Estimated by a model fitted to DFT

formula; method; remark; W_sep [J/m^2]
Fm-3m ZrB12(110) on Pca21 HfO2(110); ML-predicted r2SCAN+rVV10; this method failed a lab check: work of separation; 2.76